Estimates for ideal, clean interfaces

## I4/m Ti5Te4(110) on P42/mnm MgF2(100)
ML-r2SCAN+rVV10 results
remark: this method failed a lab check: work of separation
W_sep: 0.27 J/m²

## hexagonal niobium gallium carbide (0001) on top of monoclinic XeF3(10-1)
ML-r2SCAN+rVV10 results
remark: this method failed a lab check: work of separation
W_sep: 6.44 J/m²

## hexagonal SrAgP(10-14) on top of tetragonal potassium uranate (001)
ML-r2SCAN+rVV10 results
W_sep: 0.49 J/m²

## fcc copper(111) on top of anti-ThCr2Si2-type Gd2BiO2(001)
ML-r2SCAN+rVV10 results
W_sep: 2.47 J/m²

## Pnma NiGe(101) on R-3m TlErS2(0001)
ML-r2SCAN+rVV10 results
remark: this method failed a lab check: work of separation
W_sep: 0.58 J/m²

## rhombohedral MgPdF6(01-12) on top of NaCl-type potassium iodide (110)
ML-r2SCAN+rVV10 results
W_sep: 0.47 J/m²

## inverse perovskite Ti3InN(100) on top of tetragonal silver gallium sulfide (101)
ML-r2SCAN+rVV10 results
remark: this method failed a lab check: work of separation
W_sep: 2.39 J/m²

## tetragonal potassium tetrachloropalladate(II) (001) on top of tetragonal Ca4As2O(001)
ML-r2SCAN+rVV10 results
W_sep: 0.66 J/m²